Estimated by a model fitted to DFT

crystal & symmetry & system & functional & remark & result \\
\hline
magnesium monoxide & - & arsenic incorporated on the magnesium sublattice paired with antisite magnesium on the oxygen sublattice & estimated DFT-HSE06 & - & complex binding energy for (As$_{Mg}$–Mg$_{O}$)$^{3-}$ from As$_{Mg}^{-}$ + Mg$_{O}^{2-}$ (positive = bound) 2.63 eV \\
cubic carbon & Fd$\bar{3}$m & substitutional oxygen paired with nitrogen at an interstitial site & surrogate DFT-HSE06 & - & complex binding energy for Fermi level at the conduction band minimum (positive = bound) 2.52 eV \\
α-aluminum(III) oxide & - & barium incorporated on the aluminum sublattice paired with zirconium incorporated on the aluminum sublattice & estimated DFT-HSE06 & - & complex binding energy for Fermi level at the conduction band minimum (positive = bound) 0.14 eV \\
elemental silicon & - & tin interstitial migration, 1- charge state & surrogate DFT-r2SCAN & - & migration barrier 0.84 eV \\
CuAu-type In$_{0.5}$Ga$_{0.5}$As & - & phosphorus incorporated on the arsenic sublattice paired with sulfur incorporated on the arsenic sublattice, alloy in an ordered configuration & ML-estimated DFT-HSE06 & - & complex binding energy for neutral pair from neutral constituents (positive = bound) 0 eV \\
monoclinic HfO2 & P21/c & Hf on O's site next to W on Hf's site & surrogate DFT-HSE06 & - & complex binding energy for (Hf$_{O}$–W$_{Hf}$)$^{3+}$ from Hf$_{O}^{2+}$ + W$_{Hf}^{+}$ (positive = bound) 1.43 eV \\
2H-tungsten(IV) sulfide & P6$_{3}$/mmc & carbon incorporated on the sulfur sublattice paired with tin incorporated on the tungsten sublattice & ML-DFT-HSE06 & - & complex binding energy for neutral pair from neutral constituents (positive = bound) 0.23 eV \\
gallium monoarsenide & - & zirconium incorporated on the gallium sublattice paired with the arsenic vacancy & ML-estimated DFT-HSE06 & shallow levels aren't counted & (0/-) level relative to the valence band maximum 1.08 eV \\